Estimated by a model fitted to DFT

Q: What does ML-r²SCAN+rVV10 give for Fm-3m Cu(110) on Fm-3m AgCl(110) (remark: this method failed a lab check: work of separation)?
A: The work of separation is 1.7 J/m².

Task: estimate the ML-r²SCAN+rVV10 result for Pm-3m SrHg(110) on Fm-3m TaC(100).
Answer: work of separation 1.4 J/m²